compound, symmetry, method, result
rhombohedral Ni4Sn5As4(0001) surface, R-3m, an ML model of the study of adsorption in HSE06+D4 (starting from r2SCAN's structures), HSE06-D4 adsorption energy of OH 0.36 eV
cubic Mg3GeN(100) surface, Pm-3m, ML-DFT-r2SCAN, DFT-r2SCAN adsorption energy of atomic fluorine -2.28 eV
monoclinic Ba8Sr7In16PbSe40, Cc, ML-DFT-r2SCAN, optical dielectric constant 5.98
orthorhombic KGaSb2(110) surface, Cmcm, ML-r2SCAN+rVV10, work function Φ 3.26 eV